Mg7In7Sb17Au7S41 (P3m1, #156)
functional: ML-r2SCAN+rVV10
bulk elastic modulus: 47.3 GPa

Hf(0001)/monolayer WSSe (S side down)
functional: ML-r2SCAN+rVV10
work of adhesion W_adh for rigid separation: 2.71 J m⁻²

a-Si0.87La0.07Al0.06O1.632N0.202
functional: ML-DFT (r2SCAN)
remark: a learned potential made the glass
form. energy: -2.73 eV per atom

CaLi2F9 (P321, #150)
functional: ML-DFT (r2SCAN)
mh*: 9.4 m₀